Formula  Theory  n-type Schottky barrier height [eV]
Li(110) on KBr(110) (rock salt structure)  ML-r2SCAN+rVV10 with HSE06 band edges  0.8
BaO(110) (rock salt structure)/CuZn(110) interface  ML-r2SCAN+rVV10 with HSE06 band edges  0.8
YAlO3(010) (orthorhombic perovskite structure)/Mo(110) interface  ML-r2SCAN+rVV10 with HSE06 band edges  3.5
Li2O(111) (antifluorite structure)/Ni(111) interface  ML-r2SCAN+rVV10 with HSE06 band edges  5.0
Si2N2O(010) (sinoite structure)/Cd(0001) interface  ML-r2SCAN+rVV10 with HSE06 band edges  4.1
HfO2(110) (polar orthorhombic hafnia structure)/Re(0001) interface  ML-r2SCAN+rVV10 with HSE06 band edges  2.6
HfO2(−111) (baddeleyite structure)/Ce(001) interface  ML-r2SCAN+rVV10 with HSE06 band edges  1.3
AlN(11−20) (wurtzite structure)/Pd(001) interface  ML-r2SCAN+rVV10 with HSE06 band edges  3.5
HfO2(210) (polar orthorhombic hafnia structure)/CuPd(110) interface  ML-r2SCAN+rVV10 with HSE06 band edges  3.1
Ca(111) on NaF(110) (rock salt structure)  ML-r2SCAN+rVV10 with HSE06 band edges  1.2
Au(111) on Na2O(110) (antifluorite structure)  ML-r2SCAN+rVV10 with HSE06 band edges  1.6
Hf-terminated SrHfO3(010) (orthorhombic perovskite structure)/Na(110) interface  ML-r2SCAN+rVV10 with HSE06 band edges  0.9